Surrogate-model predictions

With ML-HSE06, we obtain for the Cl-vacancy pair (Cl_O–V_O) in rutile SnO2 an E_bind (E_F = E_v + E_g/2, > 0 is attractive) of -0.37 eV. Calculations on the C-Cu pair (C_O–Cu_Al) in α-Al2O3 with ML-HSE06 yield an E_bind (C_O⁻ + Cu_Al⁻ -> (C_O–Cu_Al)²⁻, > 0 is attractive) of 0.94 eV.